# Surrogate-model predictions for materials that may not exist

With ML-DFT-HSE06, we obtain for CaCuNiAs2 (I-4m2) a predicted energy gap of 0.0 eV.

Calculations on La6Al2SiS14 (P3) with ML-DFT-HSE06 yield a predicted energy gap of 3.0 eV.

Calculations on C2H4N6O4 (P-1) with ML-DFT-HSE06 yield a predicted energy gap of 3.8 eV.

Calculations on CaZnBaF6 (P42nm) with ML-DFT-HSE06 yield a predicted energy gap of 7.6 eV.

Calculations on Zn11SnTe8Se4 (P1) with ML-DD-r2SCANH with spin-orbit coupling yield a predicted energy gap of 1.5 eV.

Calculations on RbI2 (C2/m) with ML-DFT-HSE06 yield a predicted energy gap of 2.4 eV.

Calculations on CaMg2MnAs3 (P222) with ML-DFT-HSE06 yield a predicted energy gap of 0.0 eV.

Calculations on SrPb4S5 (Immm) with ML-DFT-HSE06 yield a predicted energy gap of 1.6 eV.

Calculations on HfPt3O8 (P2) with ML-DD-r2SCANH with spin-orbit coupling yield a predicted energy gap of 2.1 eV.

Calculations on ErBiO2Br2 (P4mm) with ML-DFT-HSE06 (remark: 4f levels left out) yield a predicted energy gap of 3.3 eV.

Calculations on Li2Ni3Te4 (P2/m) with ML-DFT-HSE06 yield a predicted energy gap of 0.0 eV.

With ML-G0W0 with spin-orbit coupling, we obtain for C10H14N2O5 (P1) a predicted energy gap of 6.7 eV.

Calculations on EuTi2Bi2O (P4/mmm) with ML-DFT-HSE06 yield a predicted energy gap of 0.0 eV.

Calculations on AuGaSiF6 (R3m) with ML-DD-RSH-CAM with spin-orbit coupling yield a predicted energy gap of 5.4 eV.

Calculations on Zn2HfGeO6 (C2/m) with ML-DD-r2SCANH with spin-orbit coupling yield a predicted energy gap of 5.5 eV.

With ML-DFT-HSE06, we obtain for TaZrCTe2 (P3m1) a predicted energy gap of 0.0 eV.

Calculations on SnCo2Te3 (P-3m1) with ML-DFT-HSE06 yield a predicted energy gap of 0.0 eV.

With ML-DFT-HSE06, we obtain for TlSrIO6 (P312) a predicted energy gap of 3.3 eV.

With ML-DFT-HSE06, we obtain for NaCaBiCl6 (P-31c) a predicted energy gap of 5.1 eV.

With ML-DFT-HSE06, we obtain for NiCoMnMo4B7N7Se2S6Br6 (P3) a predicted energy gap of 1.3 eV.

With ML-DD-r2SCANH, we obtain for C22H18CoN2O10 (P-1) a predicted energy gap of 3.9 eV.

With ML-DFT-HSE06, we obtain for Y8Zn3CdAs8O4 (P4/nmm) a predicted energy gap of 0.9 eV.

Calculations on Zn2InTaN4 (Pbca) with ML-DFT-HSE06 yield a predicted energy gap of 3.0 eV.

Calculations on Y2HfTe4S (Pnma) with ML-DFT-HSE06 yield a predicted energy gap of 0.9 eV.